Neural-network predictions for possibly hypothetical materials:

ML-r2SCAN with HSE06's shift run on amorphous 40.8Bi2O3–29.6TiO2–29.6HfO2 (mol%) (remark: a learned potential made the glass; this method failed a lab check) finished: predicted Tauc optical gap = 3.53 eV
ML-DD-RSH-CAM run on triclinic CuAl3Se5 [P1], S_{Se} center (remark: further charges may be stable) finished: (0/−1) defect level above the top of the valence band = 3.12 eV
ML-DFT (r2SCAN) run on tetragonal GeCO4 [I-4], (100) slab finished: surface formation energy = 0.78 J/m²
ML-RPBE run on orthorhombic PdIr2 [Immm], (110) slab finished: adsorption energy of atomic hydrogen at the GGA-RPBE level = -0.34 eV